Pt3NdGe2 in P6/mmm, (21-32)-oriented surface by ML-r²SCAN → work function 4.18 eV
Zr5Ge3O in P63/mcm, (10-12)-oriented surface by ML-r²SCAN → work function 3.59 eV
In3Rh4Gd in I4/mmm, (100)-oriented surface by ML-r²SCAN → work function 4.19 eV
RhGaP in Pnma, (210)-oriented surface by ML-r²SCAN → work function 4.77 eV
Mn4PtBa in P4/mcc, (001) surface by ML-r²SCAN → work function 2.13 eV
SnAg2Pd2 in P4/mbm, (201)-oriented surface by ML-r²SCAN → work function 4.52 eV
MnRu4Si2 in P42/mnm, (211) surface by ML-r²SCAN → work function 4.71 eV
YTa5C4 in C2/m, (100) surface by ML-r²SCAN → work function 3.90 eV